Surrogate-model predictions

[ML-r2SCAN+rVV10] Cmcm NiB(111) on Fm-3m Au(111): work of separation = 2.44 J/m²
[ML-r2SCAN+rVV10] CrB-type NiB (110) with a hexagonal MoC (10-11) overlayer: work of separation = 5.15 J/m²
[ML-r2SCAN+rVV10] cubic Si (110) with a TaN (11-20) [P-62m] overlayer (remark: this method failed a lab check: work of separation): work of separation = 2.19 J/m²
[ML-r2SCAN+rVV10] Cmcm ScGe(001) on I-42m Cu2HgGeS4(110) (remark: this method failed a lab check: work of separation): work of separation = 1.89 J/m²